Estimates, from a fitted model

Room-temperature ML-estimated Debye temperature θ_D of Ni3Ge4NF19: 618 K